Machine-learning estimates for possibly hypothetical materials:

Pr4PSe3 in I4/mmm was studied in ML-r2SCAN+rVV10, where its elastic shear modulus equals 43 GPa.

Zinc at an interstitial site in copper selenophosphate (Cu3PSe4) in Pmn2_1 was studied in an ML model of the study of a defect (r2SCAN, against HSE06's band edges) (remark: further charges may be stable), where its defect formation energy at mid-gap under the most favorable growth conditions equals 2.6 eV.

Within ML-r2SCAN+rVV10, rhombohedral NaBiO3 (0001) grown on cubic AgSbF6 (110) (remark: this method failed a lab check) is found to have an ideal work of separation of 0.4 J/m2.

non-crystalline germanium-arsenic-antimony-selenium (15 at.% Ge, 11 at.% As, 29 at.% Sb and 45 at.% Se) was studied in ML-r2SCAN+D3 (remark: a learned potential made the glass), where its energy of formation per atom equals -0.1 eV atom⁻¹.

Within ML-DFT (r2SCAN), LiAu3 in I4/mmm is found to have an elastic shear modulus of 26 GPa.

amorphous SiO2/HfO2 with an oxide layer of 75% Nb and 25% Nd was studied in ML-DFT (r2SCAN) (remark: a learned potential made the glass; this method failed a lab check; the HfO2 is largely crystalline), where its ΔVt equals -0.24 V.

Within ML-r2SCAN+rVV10, PdTe (2L) (remark: this method failed a lab check) is found to have a W_sep of 0.76 J/m2.

Within ML-DFT (r2SCAN), a-SiO2/(Ti,Li)Ox/a-HfO2 (Ti:Li = 75:25 in the interlayer) (remark: a learned potential made the glass; this method failed a lab check; the HfO2 is largely crystalline) is found to have a ΔVt of -0.41 V.

Al_i migration in SrRhAl3 in P4/nmm (path: the easiest) was studied in ML-r2SCAN on a learned potential's paths, where its migration barrier Em equals 0.5 eV.

Within ML-DFT (r2SCAN), Ca2PuO5 in C2/c is found to have a mh* of 10 m₀.

Within ML-r2SCAN+rVV10 with HSE06 band edges, a hexagonal InN (0001)B/cubic BAs (110) stack is found to have a valence band offset (film relative to the substrate) of -1.0 eV.

Ni3Co2Te8 in C2/m was studied in ML-DFT (r2SCAN), where its B0 equals 61 GPa.